Within ML-r2SCAN+rVV10 with HSE06 band edges, $\mathrm{H_{i}}$ in cubic antiperovskite Sr$_{3}$BiN (Δμ at the growth limit of lowest defect ΔH$_{f}$) (remark: further charges may be stable) is found to have a defect formation energy at mid-gap of 0.13 eV.

Within ML-r2SCAN with HSE06 band edges, Cl on O's site in HgMg(BO3)F (P-6) (in the growth that favours it most) (remark: further charges may be stable) is found to have a defect formation energy at mid-gap of 2.25 eV.

$\mathrm{N_{C}}$ in cubic silicon carbide (F$\bar{4}$3m) (Δμ at the growth limit of lowest defect ΔH$_{f}$) was studied in ML-r2SCAN with HSE06 band edges (remark: further charges may be stable), where its defect formation energy at mid-gap equals -0.30 eV.

$\mathrm{Mn_{Zn}}$ in cubic Zn$_{3}$BeSe$_{4}$ (P$\bar{4}$3m) was studied in an ML model of the study of a defect (r2SCAN, against HSE06's band edges) (remark: further charges may be stable), where its ΔE$_{f}$ of the defect at midgap under optimal growth conditions for its formation equals -0.02 eV.

$\mathrm{H_{i}}$ in orthorhombic MgGaON (Pca2$_{1}$) was studied in an ML model of the study of a defect (r2SCAN, against HSE06's band edges) (remark: further charges may be stable), where its ΔE$_{f}$ of the defect at midgap under optimal growth conditions for its formation equals 1.05 eV.

Within an ML model of the study of a defect (r2SCAN, against HSE06's band edges), $\mathrm{Cd_{Er}}$ in olivine Er$_{2}$ZnS$_{4}$ (remark: further charges may be stable) is found to have a ΔE$_{f}$ of the defect at midgap under optimal growth conditions for its formation of 0.22 eV.

Within ML-r2SCAN with HSE06 band edges, $\mathrm{S_{Te}}$ in orthorhombic Rb$_{2}$TeS$_{2}$ (Cmc2$_{1}$) (Δμ at the growth limit of lowest defect ΔH$_{f}$) (remark: further charges may be stable) is found to have a defect formation energy at mid-gap of 0.02 eV.

A Na interstitial defect in Li2CuPTe4 (I-4) was studied in an ML model of the study of a defect (r2SCAN, against HSE06's band edges) (remark: further charges may be stable), where its ΔE$_{f}$ of the defect at midgap under optimal growth conditions for its formation equals 0.98 eV.